crystal, space group, case, method, remark, result
MgZn3S4, P-43m, "interstitial Zn, in the growth that favours it most", ML-r²SCAN with HSE06 band edges, further charges may be stable, formation energy with Fermi level in mid gap 1.78 eV
Al8SbAs5P2, "Pm, #6", N interstitial defect (N_i), "an ML model of the study of a defect (r²SCAN, against HSE06's band edges)", further charges may be stable, "defect's formation energy in mid-gap, under the growth that favours it 3.32 eV"
Ga7BSb8, "F-43m, #216", "Ga-on-B antisite (Ga_B), under the most favorable growth conditions for the defect", ML-r²SCAN+rVV10 with HSE06 band edges, further charges may be stable, formation energy with Fermi level in mid gap -0.08 eV
CrAsS, Pca21, "Br on S's site, in the growth that favours it most", ML-r²SCAN+rVV10 with HSE06 band edges, further charges may be stable, formation energy with Fermi level in mid gap 1.44 eV